{"formula": "Lu2Si2O7", "sg": "P-1", "xc": "ML-HSE06, on the structure from r2SCAN", "electronic dielectric constant": 3.16}
{"formula": "Al₅C₃N", "sg": "P6₃/mmc", "xc": "ML-DFT (r2SCAN)", "electronic dielectric constant": 6.32}
{"formula": "calcium iron carbide (CaFeC₂)", "sg": "Cc", "xc": "ML-DFT (r2SCAN)", "clamped-ion permittivity ε_∞ computed with the r2SCAN functional": 13.6}
{"formula": "ThPo₃", "sg": "P2₁/m", "xc": "ML-hybrid DFT (HSE06)", "electronic dielectric constant": 11.8}
{"formula": "mercury magnesium vanadium oxide (HgMg₂V₂O₈)", "sg": "R3̄", "xc": "ML-HSE06, on the structure from r2SCAN", "electronic dielectric constant": 3.92}
{"formula": "Be₃Zn₂Ga₁₀Pd₅O₃₀", "sg": "P1", "xc": "ML-r2SCAN+U and HSE06", "electronic dielectric constant": 4.77}
{"formula": "Pb3W2O9", "sg": "R-3m", "xc": "ML-r2SCANh", "electronic dielectric constant": 5.73}
{"formula": "La₂H₂SeS", "sg": "P3̄", "xc": "ML-r2SCAN and r2SCAN+rVV10", "electronic dielectric constant": 6.52}